Machine-learning estimates for real and hypothetical materials.

| Compound | Space group | Method | Density of electronic states at ε_F [per eV per atom] |
|---|---|---|---|
| Tl8Ga3Bi3Pb2 | P1 | ML-r2SCAN | 0.406 |
| Ti4Pd3Ni | R-3m | ML-r2SCAN | 0.95 |
| La6PdP2Te3 | P1 | ML-r2SCAN | 0.563 |
| Ti17Al12 | I-43m | ML-r2SCAN | 0.600 |
| SiMgRu2Ge2 | P4mm | ML-r2SCAN | 0.362 |
| Ca2CuZn7 | P-4m2 | ML-r2SCAN | 0.451 |
| Ag3Rh12Sn | P4/mmm | ML-r2SCAN | 1.15 |
| LiScTi2Zn4 | P2_1/m | ML-r2SCAN | 0.393 |